Throughout this document, values are a machine-learned model's estimates of what the named functional would produce, not calculations or measurements. Some random noise has been added.

System: Si containing Mn at an interstitial site attached to the S3V complex (remark: all defects neutral); functional: ML-HSE06; interstitial-to-cluster binding energy: 1.17 eV.
For the pair binding energy (energy released on pairing) for neutral pair from neutral constituents of a vanadium-for-silicon substitution complexed with a sodium-for-germanium substitution in zinc blende Si0.5Ge0.5 (F-43m, an ordered alloy), ML-HSE06 yields 2.8 eV.
ML-HSE06 predicts the binding energy (positive if they attract) (between neutral defects) for the (O$_{Ge}$–Cr$_{i}$) defect complex in zinc-blende SiGe (ordered alloy) to be 2.43 eV.
The ML-HSE06 data give the binding energy of the complex for neutral pair from neutral constituents (isolated defects minus complex) for a pair made of a vacant Ge site and Hf at the Ge position in zinc-blende SiGe (ordered alloy structure) as 2.8 eV.
For the binding energy (positive if they attract) (between neutral defects) for a Cl substitutional next to an interstitial vanadium atom in germanium, the ML-HSE06 value is 2.7 eV.
Within the ML-HSE06 approximation, the E_b (isolated defects minus complex) for neutral defects for a pair made of a substitutional H impurity and a substitutional vanadium impurity in Ge (germanium) takes the value about 1.7 eV.
Note on C on Ge's site next to interstitial Nb in diamond-cubic Ge (Fd-3m): pair binding energy for neutral pair from neutral constituents (positive = bound) with ML-HSE06 is 1.0 eV.
We report the ML-HSE06 binding energy (positive if they attract) (between neutral defects) for the copper–silver complex (Cu_i–Ag_Si) in Si-I as 1.2 eV.
ML-HSE06 puts the incremental binding energy (separate cluster and interstitial minus the combined complex, all neutral) for silicon-I containing a single Cl interstitial attached to the vacancy-dopant cluster Bi2V at 3.24 eV.
The ML-HSE06 functional places the binding energy (neutral defects, energy cost of separating the pair) for the Ta_Si-Mn_Ge complex in zincblende SiGe (ordered alloy phase) at about 3.1 eV.
Applied to the Sc-Pd pair (ScSi–PdGe) in zincblende SiGe (F$\bar{4}$3m, long-range-ordered alloy), ML-HSE06 gives the binding energy (positive if they attract) (between neutral defects) as about 1.7 eV.
